Estimates for ideal, clean interfaces

1. BaNb₄O₆ (001) [P4/mmm] on a CuMnAs (001) [P4/nmm] substrate: ML-predicted r²SCAN+rVV10 work of separation 1.48 J/m²